Task: estimate the ML-r2SCAN+rVV10 result for a pair of K_Te and Te_K antisite defects in FeK4Te3 (space group Cc) (charge: 0).
Answer: defect formation energy E_form of a closely spaced antisite pair 2.81 eV

Task: estimate the ML-r2SCAN meta-GGA result for a pair of Zr_Ru and Ru_Zr antisite defects in RuZrSc4 (space group P4/mmm) (charge: 0).
Answer: defect formation energy E_form of a closely spaced antisite pair 0.87 eV

Q: What does ML-r2SCAN meta-GGA give for a pair of Ga_Zn and Zn_Ga antisite defects in GaInZnO4 (space group Imma) (charge: 0)?
A: The defect formation energy E_form of a closely spaced antisite pair is 0.15 eV.

Task: estimate the ML-r2SCAN meta-GGA result for a pair of Se_I and I_Se antisite defects in PaOSeI (space group R3m) (charge: 0).
Answer: defect formation energy E_form of a closely spaced antisite pair 0.29 eV